Estimated by a model fitted to DFT

| Formula | Space group | System | Functional | Result |
|---|---|---|---|---|
| β-Ga2O3 | - | complex of substitutional Al on the Ga sublattice and a La atom occupying a Ga site | ML-HSE06 | binding energy associated with Al_Ga(0) + La_Ga(+1) → Al_Ga–La_Ga(+1) 0.11 eV |
| diamond cubic Si | Fd-3m | hydrogen atom at an interstitial site beside an iron atom at an interstitial site | ML-HSE06 | fixed-charge binding energy (q = +1) 0.71 eV |
| ZB InP | - | single Ga atom replacing P and the S-on-P substitution side by side | ML-predicted HSE06 | pair binding energy for a Fermi level at mid-gap 0.26 eV |
| AlN | - | substitutional Ca impurity at the Al site complexed with interstitial vanadium | estimated hybrid DFT (HSE06) | binding energy (positive if they attract) (Ca_Al(-1) + vanadium_i(+2) → Ca_Al–vanadium_i(+1)) 1.5 eV |